Estimates for ideal, clean interfaces

a film of P63mc MoN(11-20) on P63/mmc TaS2(0001) was studied in estimated r²SCAN+rVV10, where its work of separation (WoS) equals 1.8 J m-2.

a film of P4/mbm V3B2(100) on Im-3m Fe(100) was studied in estimated r²SCAN+rVV10, where its work of separation (WoS) equals 5.9 J m-2.